ML-r2SCAN meta-GGA gives Ni2Tm3Ge3 (space group No. 63) an elastic constant (C44) of 64.8 GPa.